Rough figures, taken from calculations and perturbed at random

Task: estimate the approximate HSE06 result for the first-neighbour pair formed by Be substituting for Ga and one S atom in place of a host O atom in β-Ga2O3.
Answer: binding energy in the neutral charge state 1.55 eV

Task: estimate the approximate HSE06 result for the first-neighbour pair formed by the O vacancy and a vacant O site in monoclinic HfO2 (P21/c).
Answer: pair binding energy at total charge -2 0.09 eV